ML estimates for materials that may not exist:

* ZrRh (space group R-3m): ML-r²SCAN ωp,max 4.29 eV
* Ba2Ir5Ge4 (space group Fmmm): ML-r²SCAN ωp,max 5.66 eV
* La3Sr3Ag4 (space group Amm2): ML-r²SCAN ωp,max 2.34 eV
* Y5Mg4ScAl7Pd (space group P1): ML-r²SCAN ωp,max 2.93 eV
* Ta7Ir6 (space group R-3m): ML-r²SCAN ωp,max 3.10 eV
* Ba10Mg9Hg3Pb6Au6 (space group Pm): ML-r²SCAN ωp,max 2.54 eV
* Au2GeTe2Se (space group Pna2_1): ML-r2SCAN+rVV10 ωp,max 1.00 eV
* La3Pd2B2C3 (space group I4/mmm): ML-r²SCAN ωp,max 4.08 eV
* Al4AuIn2 (space group I4/mmm): ML-r²SCAN ωp,max 7.48 eV
* La2PSc4Sb3 (space group P-4m2): ML-r²SCAN ωp,max 2.55 eV
* Hf2TaYC4 (space group P2/m): ML-r²SCAN ωp,max 3.45 eV
* MgCuRh2B (space group P4/mmm): ML-r²SCAN ωp,max 2.39 eV
* Sr2Ru2BP2 (space group C2/m): ML-r²SCAN ωp,max 4.77 eV
* YHfTa2In (space group Imm2): ML-r²SCAN ωp,max 4.53 eV
* MgIn14Bi (space group Amm2): ML-r²SCAN ωp,max 6.29 eV
* Mn3Co (space group Pmma): ML-r²SCAN ωp,max 3.26 eV